Estimates from a network trained on simulations for possibly hypothetical materials (not calculations)

When Ni3Zn22 (C2/m) is calculated with ML-r²SCAN, the resistivity times mean free path along best axis is 13 ×10⁻¹⁶ Ω m².